Machine-learning estimates, not calculations

| Compound | Symmetry | Case | Method | Remark | Result |
|---|---|---|---|---|---|
| polar orthorhombic HfO2 | - | nearest-neighbor pair of a Ni_i interstitial and a missing Hf atom | surrogate HSE06 | - | binding energy (positive if they attract) (between neutral defects) 6.15 eV |
| BeO | P63mc | vacancy-mediated S_O (V_O partner), q = 0, wurtzite | ML-predicted HSE06 | - | migration barrier 5.17 eV |
| 4H-SiC | P63mc | Cl-on-C substitution with substitutional Cl on the C site as its nearest neighbour | surrogate HSE06 | shallow levels aren't counted | transition level above valence band (+1/0) 2.39 eV |
| zircon-type HfSiO4 | - | Al_Si-Ni_i complex | estimated HSE06 | - | binding energy (positive if they attract) (Al_Si(-1) + Ni_i(+3) → Al_Si–Ni_i(+2)) 1.88 eV |
| hexagonal GaN | - | Sc at a site normally held by Ga in the first coordination shell of Sr substituting for Ga | ML-predicted HSE06 | shallow levels aren't counted | energy of the 0/-1 transition above the valence band top 0.68 eV |
| HfZrO4 | Pc | Ti at a site normally held by Hf next to the Sr-on-Hf substitution, an ordered alloy | ML-HSE06 | - | binding energy (positive if they attract) (between neutral defects) 0.69 eV |
| h-BN | P63/mmc | N_B substitution next to an extra, interstitial Li atom | surrogate HSE06 | shallow levels aren't counted | (+1/0) level measured from the valence band maximum 3.03 eV |
| wurtzite AlN | - | Li on the Al sublattice in the first coordination shell of Se at a site normally held by N | ML-estimated HSE06 | - | neutral complex dissociation energy 5.91 eV |
| ZnS | - | substitutional W on the Zn sublattice diffusing with a Zn vacancy in the -1 charge state, zinc-blende | estimated HSE06 | - | migration barrier 1.89 eV |
| anatase TiO2 | I41/amd | nearest-neighbor pair of Ta in place of one Ti atom and a N_O substitution | surrogate HSE06 | - | binding energy for E_F pinned at the host's own trapped hole's level -0.82 eV |
| 2H-MoS2 | P63/mmc | single Mn atom replacing Mo immediately neighbouring the Sn_Mo substitutional defect | estimated HSE06 | - | E_B (neutral) 0.62 eV |
| hexagonal La2O3 | - | nearest-neighbor pair of Cl replacing an O atom and a C atom occupying a La site | estimated HSE06 | - | charge-neutral pair binding energy 3.23 eV |